Neural-network predictions for materials that may not exist (not first-principles results):

When cubic RbF(100) on a trigonal Te(10-10) substrate is calculated with ML-r2SCAN+rVV10 with HSE06 band edges, the band offset VBM(RbF) − VBM(Te) is -3.27 eV.
When R-3m Ca2PI(10-14) on Pm-3m Sr3BiN(110) is calculated with ML-r2SCAN+rVV10 with HSE06 band edges, the band offset VBM(Ca2PI) − VBM(Sr3BiN) is -1.57 eV.
When cubic ZnGa2O4(110) on a hexagonal AlN(10-10) substrate is calculated with ML-r2SCAN+rVV10 with HSE06 band edges, the band offset VBM(ZnGa2O4) − VBM(AlN) is -1.09 eV.
We ran ML-r2SCAN+rVV10 with HSE06 band edges on monoclinic ZrS3(001) on a trigonal SrGeTeO6(0001) substrate and found that its band offset VBM(ZrS3) − VBM(SrGeTeO6) is -0.52 eV.
We ran ML-r2SCAN+rVV10 with HSE06 band edges on I-42d CuPN2(100) on R-3m RbYS2(10-14) and found that its band offset VBM(CuPN2) − VBM(RbYS2) is 0.36 eV.
We ran ML-r2SCAN+rVV10 with HSE06 band edges on tetragonal TlInTe2(110) on a cubic C(111) substrate and found that its band offset VBM(TlInTe2) − VBM(C) is 1.02 eV.
We ran ML-r2SCAN+rVV10 with HSE06 band edges on trigonal Te(10-10) on an orthorhombic Mg2SiO4(010) substrate and found that its band offset VBM(Te) − VBM(Mg2SiO4) is 3.01 eV.
We ran ML-r2SCAN+rVV10 with HSE06 band edges on tetragonal BaSrTi2O6(100) [perovskite (110)] on an orthorhombic MgTi2O5(001) substrate, coincidence cell 2 and found that its band offset VBM(BaSrTi2O6) − VBM(MgTi2O5) is 0.37 eV.
When trigonal SnSe2(0001) on a tetragonal AgLaOS(001) substrate, coincidence cell 2 is calculated with ML-r2SCAN+rVV10 with HSE06 band edges, the band offset VBM(SnSe2) − VBM(AgLaOS) is -0.66 eV.
We ran ML-r2SCAN+rVV10 with HSE06 band edges on Fm-3m CaSe(100) on Fm-3m KH(100) and found that its band offset VBM(CaSe) − VBM(KH) is 1.19 eV.
When rhombohedral Ba3As2O8(01-12) on a K2NiF4-type Ba2ZrS4(001) substrate is calculated with ML-r2SCAN+rVV10 with HSE06 band edges, the band offset VBM(Ba3As2O8) − VBM(Ba2ZrS4) is -2.38 eV.
When cubic KMnF3(111) on a tetragonal CuAlS2(101) substrate is calculated with ML-r2SCAN+rVV10 with HSE06 band edges, the band offset VBM(KMnF3) − VBM(CuAlS2) is -1.54 eV.
When tetragonal LaOF(100) on a tetragonal Ga2AsP(112) [zincblende (110)] substrate, coincidence cell 3 is calculated with ML-r2SCAN+rVV10 with HSE06 band edges, the band offset VBM(LaOF) − VBM(Ga2AsP) is -3.19 eV.
When cubic NaCl(110) on a cubic Si(110) substrate is calculated with ML-r2SCAN+rVV10 with HSE06 band edges, the band offset VBM(NaCl) − VBM(Si) is -4.31 eV.
We ran ML-r2SCAN+rVV10 with HSE06 band edges on monoclinic PaOBr3(001) on a cubic SnTe(100) substrate and found that its band offset VBM(PaOBr3) − VBM(SnTe) is -2.88 eV.
We ran ML-r2SCAN+rVV10 with HSE06 band edges on monoclinic Ga2O3(100) on a tetragonal InGaAs2(001) [zincblende (100)] substrate and found that its band offset VBM(Ga2O3) − VBM(InGaAs2) is -3.60 eV.